Within ML-DFT-r2SCAN, a neutral Va_O center in Cs3VO4 (caesium orthovanadate) (space group I-42m, #121) is found to have a change in total supercell magnetisation on introducing a vacancy of -0.002 μ_B.